1. LiSc3Cl8 (R-3m), Li migration by the interstitial mechanism, path: the easiest: ML-r²SCAN+rVV10 on a learned potential's paths migration barrier 0.5 eV
2. monoclinic MgGa14TcN16 (Cm, no. 8): ML-HSE electronic permittivity 5.7
3. cubic Tm4In4Ge19 (P-43n, no. 218): ML-r²SCAN (remark: 4f levels left out) predicted band gap 0.1 eV
4. WSSe monolayer (S side down)/CoSi2(110): ML-r²SCAN+rVV10 with HSE06 band edges (remark: this method failed a lab check) electron barrier 0.6 eV
5. amorphous Sb75Ta9Ti9Sc7 oxide: ML-r²SCAN (remark: a learned potential made the glass) formation energy -2.0 eV/atom
6. monoclinic K2Mg3H8 (C2/m, no. 12): ML-HSE predicted band gap 4.4 eV
7. junction between In0.375Ga0.625As0.125Sb0.875 and GaAsSb (Sb content 93.75%) (substrate: InP(001)): ML-HSE06 + SOC (remark: this method failed a lab check) electron barrier from the first layer into the second 0.2 eV
8. Cmcm Gd3NbO7(100) on P42/nmc ZrO2(100): ML-r²SCAN+rVV10 with HSE06 band edges (remark: 4f levels left out) valence offset (film less substrate) 0.3 eV
9. ScNi2Ge (Pm): ML-r²SCAN predicted band gap 0.0 eV
10. CdAlGeAs3 (Pc): ML-r²SCAN+rVV10 mean electron mass 0.10 m_e
11. Mg3P2O7 (Cmc21), P and Mg on each other's sites, charge: 0: ML-r²SCAN+U energy to exchange two nearby atoms 3.7 eV
12. cubic ScN (Fm-3m, no. 225), (100) surface plane: an ML model of the study of adsorption in HSE06+D4 (starting from r²SCAN+rVV10's structures) adsorption energy of CO by HSE06+D4 -0.9 eV
13. YSc2HgIr2 (P-3m1): ML-r²SCAN plasma frequency 4.2 eV
14. tetragonal Na2CdGeSe4 (I-42m, no. 121): ML-r²SCANh static permittivity 12
15. triclinic Co2F7 (P-1, no. 2): ML-r²SCAN+U+rVV10 mean electron mass 21 m_e
16. TiCl2 bilayer: ML-r²SCAN+rVV10 (remark: this method failed a lab check) work of separation 0.20 J/m²
17. triclinic Au3Al(SbO2)4(SbO3)16 (P-1, no. 2), (10-1) surface plane: ML-r²SCAN+rVV10 ionization energy 7.3 eV
18. Hf3Sc7Be3Si4Te16 (I-4): ML-r²SCAN+rVV10 predicted band gap 0.0 eV
19. Ta4Ge3Se (Cmmm): ML-r²SCAN phonon-limited resistivity at 300 K 44 μΩ cm
20. Mo host with Pd solute at T = 450 K: ML-r²SCAN free energy of segregation to grain boundaries -1.2 eV
21. orthorhombic Hf4SiC2 (Cmcm, no. 63), (130) surface plane: ML-r²SCAN+rVV10 work function 4.0 eV
22. tetragonal TiGeBi (P4/nmm, no. 129), (001) surface plane: ML-r²SCAN surface energy 0.5 J/m2
23. triclinic YTh2TiCo2 (P1, no. 1): ML-r²SCAN bulk modulus 79 GPa
24. orthorhombic La7Pt2As2 (Imm2, no. 44): ML-r²SCAN plasma frequency 1.6 eV